According to ML-r2SCAN+U+rVV10 and HSE06, LiMn3S7·3H2O (space group R-3, no. 148) has a static dielectric constant of 8.8.
According to ML-r2SCAN+U and HSE06, GdWO4Cl (space group C2/m) has a static dielectric constant of 8.5.
According to ML-r2SCAN+U and HSE06, CsSO3Cl (space group P2_1/c, no. 14) has a static dielectric constant of 5.00.
At the ML-r2SCAN+rVV10 level, Lu3Ta3AlInO15 (space group I41/a) shows a static dielectric constant of 31.3.
At the ML-r2SCANh level, Ga2SiTe (space group I-42d, no. 122) shows a static dielectric constant of 14.0.
At the ML-PBEsol+U level, Ba2Sr4PuO8 (space group Fm-3m, no. 225) shows a static dielectric constant of 19.3.
At the ML-r²SCAN level, Na14SrTi7S14O10 (space group P21/c) shows a static dielectric constant of 9.8.
At the ML-r²SCAN level, Li7Ge2B3O12 (space group I-4, no. 82) shows a static dielectric constant of 7.1.
At the ML-r2SCAN+D4 level, silver niobate (AgNbO3) (space group P4/mmm, no. 123) shows a static dielectric constant of 178.
According to ML-r2SCAN and HSE06, AcAl3InCoN7 (space group C2/m, no. 12) has a static dielectric constant of 17.1.
At the ML-r2SCAN and r2SCAN+rVV10 level, Rb6Na3Np2TaS12 (space group P-1) shows a static dielectric constant of 9.1.
At the ML-r2SCANh level, La3GdMg2Pt2O12 (space group P2_1/c, no. 14) shows a static dielectric constant of 18.0.